| Formula | Space group | Theory | Result |
|---|---|---|---|
| Ra₃Ga₃N₅ | Cc | ML-r2SCAN meta-GGA | density 7.9 g/cm³ |
| Zr₂(OH)₂BrCl | P1̄ | ML-r²SCAN shifted to the HSE06 gap | direct absorption at 589 nm 0 per μm |
| KIr2PS3 | P-1 | ML-r²SCAN + spin-orbit coupling | r2SCAN gap with the coupling 1.0 eV |
| PbCd₂I₆ | R3̄ | ML-HSE06 hybrid DFT | predicted band gap with spin-orbit coupling 2.7 eV |
| ZnGaGe2As4 | Fmm2 | ML-r2SCAN meta-GGA | elastic constant (C33) 107 GPa |
| Mo3Co5 | P4/mmm | ML-r2SCAN meta-GGA | plasmonic quality −ε1/ε2 at 633 nm 0.1 |
| KCrP₂Cl₄S₃ | C2 | ML-r²SCAN+rVV10 | electron density of states mass 9 m_e |
| MoAs₂S | C2/m | ML-r2SCAN meta-GGA | colour CIELAB (L*) 72 |